## VPt₂Au (space group P4/mmm)
ML-r2SCAN meta-GGA results
volume per atom: 15.5 Å³ per atom

## SnTiS₂ (space group P6₃/mmc)
ML-r2SCAN meta-GGA results
volume per atom: 21.1 Å³ per atom